Machine-learning estimates, not calculations

We ran surrogate HSE06 on the La-Se pair (La_{In}–Se_{P}) in zincblende InP in F-43m and found that its binding energy (positive if they attract) (between neutral defects) is 0.08 eV. When the Al-Re pair (Al_{Ca}–Re_{Ca}) in fluorite CaF₂ is calculated with ML-HSE06, the binding energy (positive if they attract) (Al_Ca(+1) + Re_Ca(+3) → Al_Ca–Re_Ca(+4)) is -0.5 eV. We ran ML-predicted HSE06 on Lu on Zr's site next to Se on O's site in monoclinic ZrO2 in P21/c (remark: shallow levels aren't counted) and found that its transition level below conduction band (+3/+1) is 4.09 eV. We ran ML-estimated HSE06 on the Zr-C pair (Zr_{Zn}–Cᵢ) in zincite (ZnO) and found that its binding energy (positive if they attract) (between neutral defects) is 0.56 eV. We ran ML-r2SCAN on vacancy-assisted diffusion of substitutional Y on B sites in zincblende BAs (triply positive) and found that its migration barrier is 3.66 eV. When the Fe-Na pair (Fe_{Al}–Na_{Al}) in α-Al₂O₃ in R-3c is calculated with estimated HSE06, the binding energy (positive if they attract) (Fe_Al(0) + Na_Al(-2) → Fe_Al–Na_Al(-2)) is 0.33 eV. When Sn on Hf's site next to interstitial Mn in monoclinic HfO2 in P21/c is calculated with ML-HSE06 (remark: shallow levels aren't counted), the transition level below conduction band (-2/-3) is 0.77 eV. When the Al-Li pair (Al_{Zr}–Liᵢ) in ordered Hf₀.₅Zr₀.₅O₂ in Pc (ordered alloy) is calculated with ML-estimated HSE06, the binding energy (positive if they attract) (Al_Zr(-1) + Li_i(0) → Al_Zr–Li_i(-1)) is 0.63 eV.